Machine-learning estimates for possibly hypothetical materials (not calculations):

glassy Si19.8Ta11.6O68.6 by ML-r2SCAN+rVV10 (remark: a learned potential made the glass) -> density (d) 4.23 g cm⁻³
glassy Ge26.9Si2.8Ga2.8Zn2.1O65.5 by ML-r2SCAN+rVV10 (remark: a learned potential made the glass) -> density (d) 3.70 g cm⁻³
amorphous Ti28As19Se38Te15 by ML-r2SCAN+rVV10 (remark: a learned potential made the glass) -> density (d) 4.73 g cm⁻³
amorphous Si59Ge33B8 oxide by ML-r2SCAN+rVV10 (remark: a learned potential made the glass) -> density (d) 2.68 g cm⁻³
amorphous Te67Zr33 oxide by ML-r2SCAN+rVV10 (remark: a learned potential made the glass) -> density (d) 5.29 g cm⁻³
amorphous In50Ge26B24 oxynitride with 8% N by ML-r2SCAN+rVV10 (remark: a learned potential made the glass) -> density (d) 5.39 g cm⁻³
glassy Al27.4Hf10.2Sr1.6O56.6N4.3 by ML-r2SCAN+rVV10 (remark: a learned potential made the glass) -> density (d) 5.25 g cm⁻³
non-crystalline iron-tantalum-boron (68 at.% Fe, 20 at.% Ta and 12 at.% B) by ML-r2SCAN meta-GGA (remark: a learned potential made the glass) -> density (d) 10.24 g cm⁻³
glassy La23.3Ti12.5Ba9O27.6N27.6 by ML-r2SCAN+rVV10 (remark: a learned potential made the glass) -> density (d) 5.52 g cm⁻³
glassy germanium-antimony-tellurium-sulfur (32 at.% Ge, 12 at.% Sb, 47 at.% Te and 9 at.% S) by ML-r2SCAN+rVV10 (remark: a learned potential made the glass) -> density (d) 5.37 g cm⁻³
amorphous Sb51S3Se46 by ML-r2SCAN+rVV10 (remark: a learned potential made the glass) -> density (d) 5.39 g cm⁻³
amorphous In49Sn26Hf18Zn7 oxide by ML-r2SCAN+rVV10 (remark: a learned potential made the glass) -> density (d) 7.24 g cm⁻³
amorphous As6Ag6Se88 by ML-r2SCAN+rVV10 (remark: a learned potential made the glass) -> density (d) 4.62 g cm⁻³
glassy Ga20.8In19.2O60 by ML-r2SCAN+rVV10 (remark: a learned potential made the glass) -> density (d) 6.10 g cm⁻³
glassy Hf20.2Al13.1Zr2.1O64.5 by ML-r2SCAN+rVV10 (remark: a learned potential made the glass) -> density (d) 7.39 g cm⁻³
glassy lanthanum-germanium-tellurium-sulfur (11 at.% La, 19 at.% Ge, 67 at.% Te and 3 at.% S) by ML-r2SCAN+rVV10 (remark: a learned potential made the glass) -> density (d) 5.50 g cm⁻³